## TaRu/HfO2
ML-r²SCAN results
remark: a learned potential made the glass; this method failed a lab check
eWF: 3.94 eV

## Zn7GeAuSe8 (space group No. 2)
ML-r²SCAN results
orientation-averaged linear expansion coefficient α(300 K): 10.2 ppm/°C

## Mn4Ga3SiRu8N4 (space group Amm2)
ML-r²SCAN results
bulk modulus B: 227 GPa

## melilite-type Sr2ZnGe2O7, Ni_O
ML-HSE06 results
remark: further charges may be stable
acceptor level (0/−1) above E_v: 4.09 eV

## Sm2BeTl2SeS4 (space group No. 8)
ML-HSE06 with spin-orbit coupling results
remark: 4f levels left out
estimated band gap E_g: 1.98 eV

## ThSiSeS3 (space group C2)
ML-HSE06 results
high-frequency dielectric constant ε_∞: 6.24

## CrB deposited on Ga2AsSb(110)
ML-r²SCAN results
energy per unit interface area: 1.91 J/m^2

## TaPd3Cu2 (space group No. 123)
ML-r²SCAN results
modulus of rigidity: 67 GPa

## SrAu2F8 (space group No. 82)
ML-r²SCAN results
hole eff. mass: 18.1 m₀

## K2HfI2Cl4 (space group C2/m)
ML-r2SCAN+rVV10 results
m_e*: 2.18 m₀

## (0 0 1)-oriented TiSiOF6 surface (space group No. 14), from the bulk band edges
ML-r²SCAN results
VBM depth below vacuum: 10.57 eV

## FrRbKAs (space group No. 216), K diffusion via vacancies, ion charge: 2, path: the easiest
ML-HSE06 on a learned potential's paths results
migration energy: 0.36 eV